| Crystal | Functional | Remark | Formation energy [eV/atom] |
|---|---|---|---|
| amorphous gallium-germanium-sulfur (25 at.% Ga, 13 at.% Ge and 62 at.% S) | ML-r2SCAN+D3 | a learned potential made the glass | -0.54 |